Surrogate-model predictions

| Formula | Functional | Remark | Result |
|---|---|---|---|
| Cmc21 Si2N2O(110) on Cmc21 Zn2PN3(100) | ML-predicted r²SCAN+rVV10 | - | ideal work of separation (W_sep) 2.7 J/m^2 |
| B2 TbZn(110)/orthorhombic LaYO₃(100) stack | ML-predicted r²SCAN+rVV10 | this method failed a lab check: work of separation | ideal work of separation (W_sep) 1.69 J/m^2 |
| L12 ScRh₃(100)/cubic ScPt₃(100) stack | ML-predicted r²SCAN+rVV10 | - | ideal work of separation (W_sep) 5.23 J/m^2 |
| P6/mmm LaGa2(0001) on R-3m Bi2GeTe4(0001) | ML-predicted r²SCAN+rVV10 | this method failed a lab check: work of separation | ideal work of separation (W_sep) 2.01 J/m^2 |
| inverse perovskite Ti₃InN(110)/rhombohedral AlF₃(101̄4) stack | ML-predicted r²SCAN+rVV10 | this method failed a lab check: work of separation | ideal work of separation (W_sep) 1.26 J/m^2 |
| interface between W(110) and O-terminated PtCoO₂(0001) | ML-predicted r²SCAN+rVV10 | this method has passed no lab check, and failed one on pairs that react | separation work 4.21 J/m^2 |
| I4/mmm Gd2BiO2(103) on P4/nmm LaCuOSe(100) | ML-predicted r²SCAN+rVV10 | this method failed a lab check: work of separation | ideal work of separation (W_sep) 1.24 J/m^2 |
| interface between Ta(110) and WSi-terminated W₅Si₃(110) | ML-predicted r²SCAN+rVV10 | this method has passed no lab check, and failed one on pairs that react | separation work 5.1 J/m^2 |
| cubic NbRuSb(110)/cubic MgS(100) stack | ML-predicted r²SCAN+rVV10 | - | ideal work of separation (W_sep) 1.05 J/m^2 |
| interface between Zr(0001) and LaScO₃(001) | ML-predicted r²SCAN+rVV10 | this method failed a lab check: a work of adhesion's change between two substrates | separation work 2.14 J/m^2 |
| Im-3m V(100) on P63/mmc Hf2S(10-12) | ML-predicted r²SCAN+rVV10 | - | ideal work of separation (W_sep) 3.49 J/m^2 |
| R-3m KNdTe2(10-11) on P-3m1 CaCd2As2(10-11) | ML-predicted r²SCAN+rVV10 | - | ideal work of separation (W_sep) 0.52 J/m^2 |
| Pbam Ru5Si3(010) on P4/mmm BaNb4O6(001) | ML-predicted r²SCAN+rVV10 | - | ideal work of separation (W_sep) 1.82 J/m^2 |
| hexagonal PtSb(101̄0)/FeB-type TiB(101) stack | ML-predicted r²SCAN+rVV10 | - | ideal work of separation (W_sep) 3.4 J/m^2 |
| cubic RbCl(100)/B1 MgO(100) stack | ML-predicted r²SCAN+rVV10 | - | ideal work of separation (W_sep) 0.3 J/m^2 |
| hexagonal ScTe(101̄0)/tetragonal Mn₂Au(110) stack | ML-predicted r²SCAN+rVV10 | - | ideal work of separation (W_sep) 0.92 J/m^2 |
| R-3m SrSn2As2(0001) on P63mc Ru7B3(0001) | ML-predicted r²SCAN+rVV10 | - | ideal work of separation (W_sep) 2.66 J/m^2 |
| cubic CoCr₂O₄(100)/t-ZrO₂(001) stack | ML-predicted r²SCAN+rVV10 | - | ideal work of separation (W_sep) 2.48 J/m^2 |
| hexagonal Zr(0001)/tetragonal Cr₅B₃(001) stack | ML-predicted r²SCAN+rVV10 | - | ideal work of separation (W_sep) 4.92 J/m^2 |
| interface between Ba(110) and YVO₄(110) | ML-predicted r²SCAN+rVV10 | this method failed a lab check: a work of adhesion's change between two substrates | separation work 1.09 J/m^2 |
| cubic GaAs(100)/orthorhombic BaMgF₄(010) stack | ML-predicted r²SCAN+rVV10 | - | ideal work of separation (W_sep) 0.39 J/m^2 |
| face-centered cubic Pt(110)/tetragonal Si₃Ge(112) [diamond structure (110)] stack | ML-predicted r²SCAN+rVV10 | this method failed a lab check: work of separation | ideal work of separation (W_sep) 4.84 J/m^2 |
| orthorhombic SrHfO₃(010)/rhombohedral BaTiO₃(112̄0) stack | ML-predicted r²SCAN+rVV10 | - | ideal work of separation (W_sep) 1.47 J/m^2 |
| cubic LuMg(110)/cubic YPd₃(110) stack | ML-predicted r²SCAN+rVV10 | - | ideal work of separation (W_sep) 4.03 J/m^2 |